{"compound": "HgBi2Te4", "space_group": "I-4", "system": "(100) surface", "method": "ML-r²SCAN+rVV10", "directionally averaged tensile surface stress [N/m]": 0.2}
{"compound": "barium zinc indium selenide Ba₄Zn₁₇In₂Se₄", "space_group": "Fmm2", "system": "(113) slab", "method": "ML-DFT (r2SCAN)", "directionally averaged tensile surface stress [N/m]": 0.4}
{"compound": "magnesium nickel silicide Mg₂NiSi₄", "space_group": "Imma", "system": "(110) slab", "method": "ML-r²SCAN+U", "directionally averaged tensile surface stress [N/m]": 1.2}
{"compound": "manganese oxide MnO₂", "space_group": "R3̄m", "system": "(112̄0) slab", "method": "ML-r²SCAN+U+rVV10", "directionally averaged tensile surface stress [N/m]": 0.5}
{"compound": "intermetallic Ca₄ScAu", "space_group": "F4̄3m", "system": "(100) slab", "method": "ML-DFT (r2SCAN)", "directionally averaged tensile surface stress [N/m]": 0.4}
{"compound": "strontium calcium germanide SrCa₂Ge", "space_group": "Cmcm", "system": "(021) slab", "method": "ML-DFT (r2SCAN)", "directionally averaged tensile surface stress [N/m]": 0.5}
{"compound": "S4 Sc4 Se1", "space_group": "C2/m", "system": "(001) slab", "method": "ML-r²SCAN+rVV10", "directionally averaged tensile surface stress [N/m]": 0.2}
{"compound": "dysprosium gallium oxide Dy₃GaO₆", "space_group": "Pnnm", "system": "(100) slab", "method": "ML-DFT (r2SCAN)", "directionally averaged tensile surface stress [N/m]": -0.1}
{"compound": "barium indium oxide Ba₁₁In₆O₃", "space_group": "P2", "system": "(100) slab", "method": "ML-r²SCAN+rVV10", "directionally averaged tensile surface stress [N/m]": 0.4}
{"compound": "As1 Hf3 Sc2 Te3 Zr1", "space_group": "C2/m", "system": "(101) slab", "method": "ML-DFT (r2SCAN)", "directionally averaged tensile surface stress [N/m]": 1.3}
{"compound": "As1 Bi1 Mn1 O6", "space_group": "Pbcn", "system": "(010) slab", "method": "ML-r²SCAN+U", "directionally averaged tensile surface stress [N/m]": 0.6}
{"compound": "zirconium oxide Zr₃O₅", "space_group": "C2/m", "system": "(010) slab", "method": "ML-r²SCAN+U", "directionally averaged tensile surface stress [N/m]": 1.1}
{"compound": "lanthanum tungsten boride LaWB₄", "space_group": "Pbam", "system": "(211) slab", "method": "ML-DFT (r2SCAN)", "directionally averaged tensile surface stress [N/m]": 2.1}
{"compound": "tin titanium oxide SnTi₃O₇", "space_group": "P2₁/m", "system": "(010) slab", "method": "ML-DFT (r2SCAN)", "directionally averaged tensile surface stress [N/m]": 1.4}
{"compound": "thallium antimonide TlSb₂", "space_group": "P2₁/m", "system": "(101̄) slab", "method": "ML-r²SCAN+rVV10", "directionally averaged tensile surface stress [N/m]": 0.2}
{"compound": "intermetallic Fe₂Al₃", "space_group": "I4/mmm", "system": "(105) slab", "method": "ML-DFT (r2SCAN)", "directionally averaged tensile surface stress [N/m]": 1.5}